Calculated results with some random noise added

Crystal	System	Theory	Remark	Binding energy (positive if they attract) (N_O(+3) + v_O(+2) → N_O–v_O(+5)) [eV]
monoclinic HfO2	N at an O site paired with a missing O atom	approximate HSE06	the host may rearrange around N_O–v_O(+5); the host may rearrange around N_O(+3)	-0.55